Estimates for ideal, clean interfaces

Q: What does ML-predicted r2SCAN+rVV10 give for the NiAl(110) (Pm-3m)/Mg3Nb6O11(10-10) (P-3m1) interface (remark: this method failed a lab check: work of separation)?
A: The work of separation is 1.55 J/m².

Task: estimate the ML-predicted r2SCAN+rVV10 result for I-42m Cu2CdSiTe4(001) on F-43m CdS(110).
Answer: work of separation 0.52 J/m²

Task: estimate the ML-predicted r2SCAN+rVV10 result for the Ti8Se3(001) (C2/m)/NbSb2(001) (C2/m) interface.
Answer: work of separation 2.77 J/m²

Task: estimate the ML-predicted r2SCAN+rVV10 result for P6/mmm TaB2(10-11) on R32 Ni3Se2(10-11).
Answer: work of separation 1.81 J/m²

Q: What does ML-predicted r2SCAN+rVV10 give for P63/mmc PdTe(10-10) on Pm-3m FeNi3(100)?
A: The work of separation is 2.5 J/m².

Task: estimate the ML-predicted r2SCAN+rVV10 result for Ag(111) on ZrC(110) (rock salt structure) (remark: this method has passed no lab check, and failed one on pairs that react).
Answer: work of separation 2.59 J/m²

Q: What does ML-predicted r2SCAN+rVV10 give for CuAu(101) on ZnGa2O4(001) (spinel structure) (remark: this method failed a lab check: a work of adhesion's change between two substrates)?
A: The work of separation is 0.98 J/m².

Task: estimate the ML-predicted r2SCAN+rVV10 result for P63/mmc Nb4AlC3(0001) on Fddd RuGa2(010) (remark: this method failed a lab check: work of separation).
Answer: work of separation 3.95 J/m²

Q: What does ML-predicted r2SCAN+rVV10 give for Fd-3m Lu2Ti2O7(100) on F-43m BeSe(100)?
A: The work of separation is 1.21 J/m².

Task: estimate the ML-predicted r2SCAN+rVV10 result for the Zr3Si(100) (P42/n)/ScB12(100) (Fm-3m) interface.
Answer: work of separation 4.78 J/m²

Q: What does ML-predicted r2SCAN+rVV10 give for the Hf(10-10) (P63/mmc)/Cu3PSe4(110) (Pmn21) interface (remark: this method failed a lab check: work of separation)?
A: The work of separation is 3.37 J/m².

Task: estimate the ML-predicted r2SCAN+rVV10 result for the WSe2(0001) (P63/mmc)/InF3(01-12) (R-3c) interface.
Answer: work of separation 0.29 J/m²

Task: estimate the ML-predicted r2SCAN+rVV10 result for the BiOI(001) (P4/nmm)/ZnSnSb2(100) (I-42d) interface.
Answer: work of separation 0.15 J/m²

Q: What does ML-predicted r2SCAN+rVV10 give for Ir(111) on B-terminated MgB2(0001) (aluminium diboride structure) (remark: this method has passed no lab check, and failed one on pairs that react)?
A: The work of separation is 4.92 J/m².

Q: What does ML-predicted r2SCAN+rVV10 give for the Ti3InN(111) (Pm-3m)/MgPd(111) (Pm-3m) interface?
A: The work of separation is 3.11 J/m².

Task: estimate the ML-predicted r2SCAN+rVV10 result for the HfGe2(001) (Cmcm)/Gd2BiO2(001) (I4/mmm) interface.
Answer: work of separation 2.21 J/m²